Properties predicted by machine learning for known or invented materials

Sr5Ag2Bi5 in C2/m, #12, V_Ag (q = 0), Ag-rich by ML-r²SCAN+rVV10 -> defect formation energy 0.42 eV
LiCa2CuSeS2 in R3m, #160, V_S (q = 0), S-rich by ML-r²SCAN+D4 -> defect formation energy 4.85 eV
MnFeGe in P-3m1, #164, V_Mn (q = 0), Mn-rich by ML-r2SCAN -> defect formation energy 0.27 eV
YPdIn in Pnma, #62, V_In (q = 0), In-rich by ML-r2SCAN -> defect formation energy 2.01 eV
Ca2Ga2S5 in P2_1/c, #14, V_S (q = 0), S-rich by ML-r²SCAN+rVV10 -> defect formation energy 2.33 eV
Pr2TiN3 in C2/m, neutral N vacancy, N-rich by ML-r²SCAN+rVV10 -> defect formation energy 3.28 eV
LaAsO3 in P2_1/c, #14, V_O (q = 0), O-rich by ML-r²SCAN+rVV10 -> defect formation energy 4.00 eV
Li4Al3Hf3O12I in P-43n, #218, V_Hf (q = 0), Hf-rich by ML-r2SCAN -> defect formation energy 15.17 eV
Al2VO4(AsO4) in Pmmn, neutral O vacancy, O-rich by ML-r2SCAN -> defect formation energy 2.25 eV
BaSr7Si4Ge11Se6S14 in P2_1/m, #11, V_Sr (q = 0), Sr-rich by ML-r2SCAN -> defect formation energy 5.46 eV
Sr2MnAlO6 in P4/mmm, #123, V_Al (q = 0), Al-rich by ML-r2SCAN -> defect formation energy 11.18 eV
Ga3MoO6 in P2_1/m, #11, V_O (q = 0), O-rich by ML-r2SCAN -> defect formation energy 4.38 eV
TiOS in P-6m2, #187, V_O (q = 0), O-rich by ML-r²SCAN+rVV10 -> defect formation energy 4.45 eV
Pd4Pt2Zn in C2/m, #12, V_Pt (q = 0), Pt-rich by ML-r2SCAN -> defect formation energy 1.20 eV
CdPdP4O12 in P-31m, #162, V_O (q = 0), O-rich by ML-r2SCAN -> defect formation energy 3.95 eV
La4NO3Cl3 in P6_3mc, #186, V_O (q = 0), O-rich by ML-r2SCAN -> defect formation energy 6.63 eV
Y4InTe3 in Pm-3m, #221, V_Y (q = 0), Y-rich by ML-r²SCAN+rVV10 -> defect formation energy 1.62 eV
Ag2ZnGeO2S2 in P1, #1, V_S (q = 0), S-rich by ML-r2SCAN -> defect formation energy 1.89 eV
CaLaB2Pd2 in Fmm2, #42, V_B (q = 0), B-rich by ML-r2SCAN -> defect formation energy 0.92 eV
Sr4SnTe2 in P2, #3, V_Te (q = 0), Te-rich by ML-r²SCAN+rVV10 -> defect formation energy 4.49 eV
Ge15MoO6N18 in R3, #146, V_N (q = 0), N-rich by ML-r2SCAN -> defect formation energy 1.88 eV
Hf5ThC6 in C2/m, #12, V_C (q = 0), C-rich by ML-r2SCAN -> defect formation energy 0.59 eV
ordered Sc0.5Al0.5YN in P6_3/mmc, #194, V_N (q = 0), N-rich by ML-r2SCAN -> defect formation energy 4.62 eV
Mo3OS3 in R-3, neutral Mo vacancy, Mo-rich by ML-r2SCAN -> defect formation energy 2.45 eV
RbFe5Pb2O12 in Pn-3, #201, V_O (q = 0), O-rich by ML-r2SCAN -> defect formation energy 2.07 eV
La3ZnO in Pm-3m, #221, V_Zn (q = 0), Zn-rich by ML-r2SCAN -> defect formation energy 2.20 eV
Sr2ZnO3 in Immm, #71, V_O (q = 0), O-rich by ML-r2SCAN -> defect formation energy 4.16 eV
WNiSn in Pnma, #62, V_Ni (q = 0), Ni-rich by ML-r2SCAN -> defect formation energy 0.91 eV
Sr5Nb2O10 in P1, neutral O vacancy, O-rich by ML-r2SCAN -> defect formation energy 5.71 eV
La7Pt3 in P63mc, neutral Pt vacancy, Pt-rich by ML-r2SCAN -> defect formation energy 3.08 eV
Y3Bi6Al2 in Im-3m, neutral Al vacancy, Al-rich by ML-r2SCAN -> defect formation energy 0.40 eV
S4Sb3 in Cmcm, #63, V_S (q = 0), S-rich by ML-r2SCAN -> defect formation energy 0.68 eV